Machine-learning estimates, not calculations

C, O interstitial in the +2 charge state, diamond-cubic; ML-predicted r2SCAN; migration barrier: 3.97 eV
beta-Ga2O3 (space group C2/m), substitutional Sr on the Ga site directly beside Zn at a site normally held by Ga; ML-predicted HSE06; Fermi-level-dependent binding energy at mid-gap: -0.36 eV
rhombohedral LaAlO3 (space group R-3c), Ti in place of one Al atom beside Mo in place of one La atom; ML-HSE06; pair binding energy (Mo_La(+3) + Ti_Al(+1) → Mo_La–Ti_Al(+4)): -0.18 eV
diamond cubic Si (space group Fd-3m), first-neighbour pair formed by Cu at an interstitial site and one Cu atom in an interstitial position; ML-HSE06 (remark: shallow levels aren't counted); transition level above valence band (+1/0): 0.67 eV
GaN, interstitial Cr atoms, q = +1, wurtzite; estimated r2SCAN; rate-limiting migration barrier: 1.42 eV
zinc-blende ZnSe, N occupying one Se site next to a single Sn atom replacing Zn; surrogate HSE06; binding energy for N_Se(-1) + Sn_Zn(+2) → N_Se–Sn_Zn(+1): 1.26 eV
zinc-blende SiGe, F on Ge's site next to Sb on Ge's site, an ordered alloy; ML-HSE06; binding energy (attraction positive) for F_Ge(+1) + Sb_Ge(+1) → F_Ge–Sb_Ge(+2): 0.44 eV
α-quartz GeO2 (space group P3121), Si in place of one Ge atom beside Al on the Ge site; ML-HSE06 (remark: shallow levels aren't counted); energy of the 0/-1 transition above the valence band top: 1.65 eV
low quartz (SiO2), Be_Si substitutional defect in the first coordination shell of Te on the O sublattice; estimated HSE06; complex binding energy with E_F at the valence band's top: 6.64 eV
zinc-blende GaAs (space group F-43m), Ba on Ga's site next to Si on As's site; ML-HSE06 (remark: shallow levels aren't counted); transition level above valence band (-1/-2): 1.02 eV
ZrSiO4 (space group I41/amd), Ga occupying one Si site immediately neighbouring the Y-on-Zr substitution; surrogate HSE06; binding energy with pair and constituents neutral: 0.41 eV
zinc-blende InP, Zn_In substitutional defect paired with substitutional Na on the In site at nearest-neighbour distance; ML-predicted HSE06 (remark: shallow levels aren't counted); 0/-1 level relative to the VBM: 0.19 eV
θ-Al2O3, complex of Ag on the Al site and La on the Al site; ML-HSE06 (remark: shallow levels aren't counted); thermodynamic +2/+1 level above the valence band: 0.1 eV
hexagonal BN, complex of Al occupying one B site and the Se-on-N substitution at nearest-neighbour separation; ML-HSE06; reaction energy gain for Al_B(0) + Se_N(+1) → Al_B–Se_N(+1): 0.13 eV
monoclinic ZrO2, Se on the O site paired with a W atom occupying a Zr site; estimated HSE06; charge-conserving binding energy for Se_O(+4) + W_Zr(+2) → Se_O–W_Zr(+6): -1.18 eV
HfO2 (space group Pca21), single Fe atom replacing Hf next to Ba substituting for Hf; surrogate HSE06 (remark: shallow levels aren't counted); -1/-2 ionization level above the VBM: 1.81 eV
wurtzite AlN (space group P63mc), complex of As in place of one Al atom and C replacing a N atom; ML-HSE06 (remark: shallow levels aren't counted); thermodynamic charge transition level (0/-1) from the valence band: 3.96 eV
fcc Ag, Nb(Ag) diffusing via V(Ag); estimated r2SCAN; migration energy: 0.66 eV
NiSi (space group Pnma), B migration by the vacancy mechanism, orthorhombic, on Ni's site, paired with a vacancy of Ni; ML-predicted r2SCAN; migration barrier: 1.77 eV
wurtzite ZnO, Ti on Zn's site next to interstitial F; ML-estimated HSE06; binding energy when E_F lies at the valence band's top: 0.35 eV
HfZrO4 (space group Pc), Cr on interstitial sites in charge state +3, ordered ferroelectric; ML-r2SCAN; rate-limiting migration barrier: 2.6 eV
beta-Si3N4, Al on Si's site next to interstitial O; estimated HSE06; binding energy (positive if they attract) (Al_Si(0) + O_i(0) → Al_Si–O_i(0)): 0.73 eV
wurtzite BeO (space group P63mc), nearest-neighbour pair of Lu substituting for Be and the Na_i defect; surrogate HSE06 (remark: shallow levels aren't counted); ε(-1/-2) above the valence band maximum: 8.93 eV
tetragonal SrTiO3 (space group I4/mcm), Cu interstitial and substitutional Ca on the Ti site side by side; estimated HSE06; neutral-state association energy: 3.68 eV